Estimated by a model fitted to DFT

crystal	space group	case	theory	result
wurtzite AlN	P63mc	Si on Al's site next to interstitial Co	estimated HSE06	stabilization energy of the pair in Si_Al(+1) + Co_i(-1) → Si_Al–Co_i(0) 1.08 eV
diamond cubic Si	Fd-3m	bismuth in place of one silicon atom next to a cadmium atom occupying a silicon site	ML-predicted HSE06	Fermi-level-dependent binding energy at the conduction band's bottom 1.16 eV
ferroelectric orthorhombic HfO2	-	Nb_Hf-Na_i complex	ML-HSE06	pair binding energy at total charge +1 0.22 eV
zinc-blende GaAs	-	first-neighbour pair formed by the Li_Ga substitutional defect and one Te atom in place of a host As atom	estimated HSE06	binding energy (Fermi level at the conduction band's bottom) 0.98 eV
zinc-blende GaSb	F-43m	Si on Ga's site next to interstitial Na	estimated HSE06	binding energy of the complex formed via Si_Ga(+1) + Na_i(+1) + 2 e⁻ → Si_Ga–Na_i(0) 0.03 eV
In0.5Ga0.5As, with In and Ga in alternate (001) planes (the real alloy is mostly random)	-	Nb on Ga's site next to P on In's site	ML-estimated HSE06	complex binding energy, Nb_Ga(0) + P_In(+2) → Nb_Ga–P_In(+2) 0.23 eV
wurtzite GaN	-	Be atom occupying a Ga site next to W on the Ga site	ML-HSE06	binding energy associated with Be_Ga(-1) + W_Ga(+2) → Be_Ga–W_Ga(+1) 1.04 eV
rock-salt MgO	-	nearest-neighbor pair of zinc substituting for magnesium and niobium at a magnesium site	ML-predicted HSE06	binding energy with pair and constituents neutral 0.25 eV
β-Ga2O3	-	complex of Mo occupying one Ga site and the Be_i defect at nearest-neighbour separation	ML-estimated HSE06	pair binding energy for a Fermi level at the conduction band's bottom 0.35 eV
3C-CSi	-	vanadium at the silicon position paired with indium at the silicon position	ML-predicted HSE06	Eb for neutral defects (positive = bound) 1.49 eV
bixbyite In2O3	Ia-3	Sn at a site normally held by In and the In_i defect on neighbouring sites	surrogate HSE06	fixed-charge binding energy for Sn_In(+1) + In_i(+3) → Sn_In–In_i(+4) -1.13 eV
α-Al2O3	-	Na substituting for Al paired with Ti replacing an Al atom	ML-predicted HSE06	complex binding energy, Na_Al(+1) + Ti_Al(+1) → Na_Al–Ti_Al(+2) 0.08 eV
2H-MoS2	P63/mmc	extra, interstitial Be atom next to a F_i interstitial	surrogate HSE06	Fermi-level-dependent binding energy at the valence band's top 1.14 eV
HfZrO4	Pc	F_O-S_O complex, an ordered alloy	surrogate HSE06	neutral complex dissociation energy 0.25 eV
bixbyite Y2O3	-	Hf on Y's site next to Sb on Y's site	ML-HSE06	neutral binding energy 0.81 eV
zincite (ZnO)	-	aluminum atom occupying a zinc site next to interstitial zinc	surrogate HSE06	binding energy (positive if they attract) (between neutral defects) -0.68 eV